These calculated values have been blurred a little, so none is exact.

For F on O's site next to interstitial H in monoclinic HfO2 (P21/c), the approximate HSE06 metastable transition level below conduction band (+1/0) is about 3.2 eV.
For a substitutional carbon impurity at the oxygen site paired with a substitutional magnesium impurity at the hafnium site in monoclinic HfO2 (P21/c, #14), the approximate HSE06 metastable transition level below conduction band (-2/-3) is 2.24 eV.
When a substitutional carbon impurity at the nitrogen site paired with a substitutional cadmium impurity at the gallium site in GaN is treated with approximate HSE06, the metastable transition level below conduction band (+2/+1) is 1.46 eV.
Approximate HSE06 predicts the metastable transition level below conduction band (+2/+1) for a substitutional barium impurity at the hafnium site paired with an oxygen vacancy in m-HfO2 (remark: the host may rearrange around Ba_Hf–v_O(+2); a lower state of Ba_Hf–v_O(+2) may be missing) to be 4.0 eV.
For an oxygen interstitial paired with an oxygen interstitial in ferroelectric orthorhombic HfO2, approximate HSE06 gives the metastable transition level below conduction band (-2/-3) as 3.65 eV.
Next is a substitutional carbon impurity at the nitrogen site paired with a substitutional magnesium impurity at the gallium site in GaN, where approximate HSE06 puts the metastable transition level below conduction band (+1/0) at 3.1 eV.
Checked the approximate HSE06 metastable transition level below conduction band (+1/0) for a substitutional tantalum impurity at the zirconium site paired with hydrogen in an interstitial position in monoclinic ZrO2 and got about 2.28 eV.
Question: For a vacancy of O next to a vacancy of Si in Si2N2O (Cmc21), what is the metastable transition level below conduction band (+1/0) in approximate HSE06? Answer: 5.4 eV.
In approximate HSE06, the metastable transition level below conduction band (-2/-3) associated with a substitutional calcium impurity at the hafnium site paired with a substitutional lutetium impurity at the hafnium site in monoclinic HfO2 (P21/c, #14) is 4.24 eV.
